Surrogate-model predictions for materials that may not exist (not calculations):

We ran ML-r2SCAN+rVV10 on amorphous In42Sn31Ga27 oxide (remark: a learned potential made the glass) and found that its E-modulus is 117 GPa.
We ran ML-r2SCAN meta-GGA on non-crystalline Ta₆₆Si₃₄ (remark: a learned potential made the glass; the modulus is about 15% above a fully relaxed glass's) and found that its E-modulus is 203 GPa.
We ran ML-r2SCAN+rVV10 on 43.9SiO₂·22La₂O₃·34.1HfO₂ glass (remark: a learned potential made the glass) and found that its E-modulus is 89 GPa.
We ran ML-r2SCAN+rVV10 on amorphous Ti54Al37Ni9 oxide (remark: a learned potential made the glass) and found that its E-modulus is 137 GPa.
We ran ML-r2SCAN+rVV10 on amorphous Si85B15 at 2.335 g/cm³ (remark: a learned potential made the glass) and found that its E-modulus is 124 GPa.
When non-crystalline Co₃₁Fe₂₆Nb₂₀B₂₃ is calculated with ML-r2SCAN meta-GGA (remark: a learned potential made the glass; the modulus is about 15% above a fully relaxed glass's), the E-modulus is 183 GPa.
When amorphous Zn38As13Te36Se13 is calculated with ML-r2SCAN+rVV10 (remark: a learned potential made the glass), the E-modulus is 32.4 GPa.
When Si₁₁B₇₀H₁₉ glass (at.%, density 1.876 g/cm³) is calculated with ML-r2SCAN+rVV10 (remark: a learned potential made the glass), the E-modulus is 141 GPa.
We ran ML-r2SCAN+rVV10 on C₆₃H₃₇ glass (at.%, density 1.506 g/cm³) (remark: a learned potential made the glass) and found that its E-modulus is 64 GPa.
When non-crystalline Co₈₅Ba₁₅ is calculated with ML-r2SCAN meta-GGA (remark: a learned potential made the glass; the modulus is about 15% above a fully relaxed glass's), the E-modulus is 66 GPa.
When amorphous Si55Ba19B14Mg12 oxide is calculated with ML-r2SCAN+rVV10 (remark: a learned potential made the glass), the E-modulus is 55 GPa.
We ran ML-r2SCAN+rVV10 on amorphous Sb15Te70In15 (remark: a learned potential made the glass) and found that its E-modulus is 22.4 GPa.
We ran ML-r2SCAN+rVV10 on amorphous C55H27Co7N11 at 2.600 g/cm³ (remark: a learned potential made the glass) and found that its E-modulus is 341 GPa.
We ran ML-r2SCAN+rVV10 on 34.2La₂O₃·59.1SiO₂·6.7SrO glass (remark: a learned potential made the glass) and found that its E-modulus is 76 GPa.
We ran ML-r2SCAN meta-GGA on non-crystalline Ni₇₂Y₁₃Mg₈Ta₇ (remark: a learned potential made the glass; the modulus is about 15% above a fully relaxed glass's) and found that its E-modulus is 97 GPa.
We ran ML-r2SCAN+rVV10 on amorphous Ge51As21Se28 (remark: a learned potential made the glass) and found that its E-modulus is 43.0 GPa.